This document contains no calculations or measurements, only machine-learned estimates of what each named method would give. Some random noise has been added.

Surrogate r2SCAN+rVV10 | the Cu(111)-on-Pd<sub>2</sub>Si(10-11) interface carrying N impurities at 4.7e14 cm⁻² (remark: this method has passed no lab check, and failed one on pairs that react) | relaxed work of separation | about 2.41 J/m2
At the surrogate r2SCAN+rVV10 level, the relaxed work of separation for In(101) on TiSi-ended Ti<sub>5</sub>Si<sub>3</sub>(0001) with 8.4e14 atoms/cm² of N trapped beneath the film (remark: this method has passed no lab check, and failed one on pairs that react) is about 1.02 J/m2.
Modelling NbN(001) covered first with B at a coverage of 0.12 ML and then with Au(111) (remark: not checked against measurements) with surrogate r2SCAN, one finds that the interfacial work of separation is about 1.28 J/m2.
For reference, the surrogate r2SCAN work of separation for Cr(110) on YAlO<sub>3</sub>(001) with 12.8 atoms of F per square nanometre where the two meet (remark: not checked against measurements) is about 0.50 J/m2.
For the relaxed work of separation (impurity left on the energetically preferred surface) for TiN(001) on C-ended W<sub>2</sub>C(110) with 1.1e15 atoms/cm² of F between them (remark: not checked against measurements), the surrogate r2SCAN value is 1.09 J/m2.
The surrogate r2SCAN prediction for the relaxed work of separation (impurity left on the energetically preferred surface) of Ru(0001) on Sr-ended SrSnO<sub>3</sub>(010) with 3.1e14 atoms/cm² of C where the two meet (remark: not checked against measurements) is 0.8 J/m2.
Surrogate r2SCAN+rVV10 puts the impurity-modified work of separation for the interface between Ir(111) and CaWO<sub>4</sub>(001) containing C at a coverage of 0.38 ML (remark: this method failed a lab check: a work of adhesion's change between two substrates) at 0.3 J/m2.
At the surrogate r2SCAN+rVV10 level, the separation energy per unit area (after relaxation, impurity kept on the side that minimizes the energy) for Pt(001) in contact with PtCoO<sub>2</sub>(01-12) across an interface containing H at a coverage of 0.44 ML (remark: this method has passed no lab check, and failed one on pairs that react) is about 2.0 J/m2.
Going by surrogate r2SCAN, the impurity-modified work of separation for the Co(0001)/BaO(001) boundary decorated with Zr at an areal density of 3.9 nm^-2 (remark: not checked against measurements) should be 1.22 J/m2.
Note that the surrogate r2SCAN relaxed adhesion energy (work per area to split the interface, minimized over which surface keeps the impurity) for the Au(001)-on-rutile-type GeO<sub>2</sub>(100) interface carrying 5.3e14 atoms/cm² of F (remark: not checked against measurements) is 0.9 J/m2.
